Learned estimates of DFT results for known or invented materials (not calculations).

1. KNa₂Mg₂F₇ (I4/mmm), F-on-Mg antisite, at the allowed chemical potentials that minimize its formation energy: ML-r2SCAN with HSE06 band edges (remark: further charges may be stable) formation energy (EF = Eg/2) 0.43 eV
2. thallium(0001)/dimolybdenum nitride (001) interface: ML-r2SCAN+rVV10 (remark: this method failed a lab check) work of separation 1.64 J/m^2
3. Zr₃Fe₅Re₃Ga (R3m): ML-r2SCAN ωp 1.94 eV
4. amorphous MoO2 on Ge7Sn: ML-r2SCAN with hybrid band edges (remark: a learned potential made the glass; this method failed a lab check) CBM of MoO₂ relative to Ge₇Sn 1.32 eV